Estimates, from a fitted model

For each compound: ML-estimated band gap [electron volts]; ML-estimated relative permittivity
Nd0.6Y0.4CuTeO: 2.1, 18.7
K4Nb1.2V0.8S11: 1.9, 8.5
Ge0.94Si0.06O2: 5.0, 7.6
Cd3Fe16K2O28: 1.8, 15.5
Ca0.7Cd0.3S: 3.4, 12.6
Sb0.46Co0.54O2: 1.8, 12.9
MgO12Ti3V2: 2.7, 15.5
Li0.03GaAg0.97Se2 (space group I-42d): 1.8, 9.7
Ba3As3ClO10: 4.9, 9.3
Ag3NaS5Sr2: 1.8, 15.5
CsLaSe2: 3.2, 11.0
AgAsCdSe3: 1.6, 16.0
Mg0.3Ni0.7O: 3.9, 10.2
Ba0.3Sr3.7TlAgSe6: 1.8, 15.3
Na0.15Rb2.85Ti3Te11: 0.52, 18.5
Se9Sr3Ta2: 1.4, 22.9
K0.02Rb0.98VCu2S4: 1.5, 8.0
Mn0.4Ca0.6GeN2: 2.5, 12.5
HgK0.08O2Rb1.92: 3.0, 7.1
BrO8Pr3Si2: 5.6, 12.4
KLuTe2: 2.5, 11.2
KB3As2S10: 2.8, 8.6
Cu1.7Zn0.3PHO5: 3.2, 7.4
Ba0.92Sr0.08Ho2Te4: 1.4, 14.7
AsCd3ClSe4: 2.2, 13.7
Mn0.6Co0.4Te: 0.65, 18.6
cubic Cs2WO3.5Cl2.5 (space group Fm-3m, No. 225): 3.8, 5.8
Na0.5Ge0.97Sn0.03Pb1.75S4: 2.0, 35.2
RbAlTe2: 2.6, 8.2
AgCoSe2: 0.42, 15.2
DyLiS2: 3.4, 15.5
Ca4S3: 1.6, 11.6